Surrogate-model predictions

## wurtzite gallium(III) nitride, fluorine–niobium complex (F$_{i}$–Nb$_{Ga}$)
surrogate HSE06 results
remark: shallow levels aren't counted
transition level above valence band (+1/0): 2.47 eV